Estimates, from a fitted model

For each compound: ML-estimated forbidden gap [eV]; ML-estimated melting temperature T_m [K]
Ba3Fe2S6: 0.92 1500
LiBi0.1La0.9SiS4: 3.20 1400
EuYAgSe3: 1.79 1500
Ba4Sb0.6Cr2.4O8Cl: 2.52 1900
Ba0.98Ge0.02Se: 3.38 2000
PtS1.9Se0.1 [P-3m1]: 0.90 1300
Cs2HgS2(H2O)2: 2.95 620
InCl3: 5.10 680